Estimates, from a fitted model

# ML-estimated photoemission threshold [eV]; ML-estimated Debye temperature [kelvins]; ML-estimated modulus of rigidity [gigapascals]
Sr3N2, 2.40 292 27.1
PdCl4, 7.50 166 7.8
K6SiS5, 3.86 225 8.8
Fm-3m AgCl0.3F0.7, 7.08 169 9.9
CdTlCs3Cl8, 7.40 151 9.1
C2/m PdSiO3, 6.77 382 33.6
SnAl, 4.72 268 27.9
Mo3MnSe4, 5.55 212 23.9
Nb2Sr2O6F, 6.70 423 61